A fitted model's guesses for known or invented materials (not simulated directly).

We ran ML-r²SCAN+rVV10 on amorphous Al29Co28Si23La20 oxide (remark: a learned potential made the glass) and found that its Young's modulus is 88 GPa. We ran ML-r²SCAN+rVV10 with HSE06 band edges on AlInP2(100) [P-4m2] [zincblende (110)] contacted by ZrN(100) [Fm-3m], fit 2 (remark: this method failed a lab check) and found that its electron barrier is 1.2 eV. We ran ML-r²SCAN on a-Si0.51Ca0.29Ti0.2Ox (remark: a learned potential made the glass) and found that its static dielectric constant is 9. We ran ML-HSE on Gd2H2I3Cl [P3m1] and found that its estimated band gap is 3.7 eV. When a-Sr0.51Si0.32Al0.17Ox is calculated with ML-r²SCAN (remark: a learned potential made the glass), the formation energy is -3.2 eV/atom. When CuZn(110) on KCl(001) (rock salt structure) is calculated with ML-r²SCAN+rVV10 with HSE06 band edges, the electron barrier is 3.4 eV. When amorphous Ta87Hf13 oxide is calculated with ML-r²SCAN with HSE06's shift (remark: a learned potential made the glass; this method failed a lab check), the estimated Tauc gap is 4.7 eV. When CsCu2F4 [I41/a] is calculated with ML-r²SCAN, the formation energy is -2.0 eV per atom. When Zr4MoC5 [I4/m] is calculated with ML-r²SCAN, the shear modulus is 182 GPa. We ran ML-r²SCAN+rVV10 on a-Zr0.82Na0.12In0.06Ox (remark: a learned potential made the glass) and found that its density is 5.3 g/cm³. We ran ML-r²SCAN on largely disordered LuZr in contact with a-HfO2 (remark: a learned potential made the glass; this method failed a lab check) and found that its effective work function is 3.4 eV. When a-Al0.49La0.31Si0.16Ti0.04Ox is calculated with ML-r²SCAN (remark: a learned potential made the glass), the formation energy is -3.3 eV/atom. We ran ML-r²SCAN with HSE06 band edges on Mn on Pb's site in PbTi15O32 [P-4m2] (remark: further charges may be stable) and found that its transition level above valence band (0/-1) is 2.4 eV. When KIr4PdAl2Ge [P4/nmm] is calculated with ML-r²SCAN+rVV10, the bulk modulus is 75 GPa. When the (In_Y + Y_In) defect complex in YIn3 [Pm-3m] (charge: 0) is calculated with ML-r²SCAN, the energy to exchange two nearby atoms is 2.2 eV. When crystalline Mo3WC4 in contact with a-ZrO2, with 4.5 O/nm² at the interface is calculated with ML-r²SCAN (remark: a learned potential made the glass; this method failed a lab check), the effective work function is 4.3 eV.